Values estimated by a neural network for known or invented materials (not calculations):

With ML-r2SCAN with spin–orbit coupling, we obtain for C₄H₁₆In₂N₂Se₇Sb₂ in C2/c a spin-splitting parameter α of the conduction band of 0.000 eV Å.
With ML-r2SCAN with spin–orbit coupling, we obtain for Ba₃CaV₂O₉ in P3̄m1 a spin-splitting parameter α of the conduction band of 0.000 eV Å.
Calculations on Na₃ScV₂O₈ in P3̄m1 with ML-r2SCAN with spin–orbit coupling yield a spin-splitting parameter α of the conduction band of 0.000 eV Å.
Calculations on RbNb₆TlCl₂F₁₆ in P1 with ML-r2SCAN with spin–orbit coupling yield a spin-splitting parameter α of the conduction band of 0.083 eV Å.
Calculations on Cs₂LiInBi₂B₆As₃ in P2₁ with ML-r2SCAN with spin–orbit coupling yield a spin-splitting parameter α of the conduction band of 0.211 eV Å.
With ML-r2SCAN with spin–orbit coupling, we obtain for Fr₂NaYI₆ in Fm3̄m a spin-splitting parameter α of the conduction band of 0.000 eV Å.
Calculations on Ga₈Pd₇PtO₂₈ in Pm with ML-r2SCAN with spin–orbit coupling yield a spin-splitting parameter α of the conduction band of 0.071 eV Å.
Calculations on celecoxib form III (C₁₇H₁₄F₃N₃O₂S) with ML-r2SCAN with spin–orbit coupling yield a spin-splitting parameter α of the conduction band of 0.000 eV Å.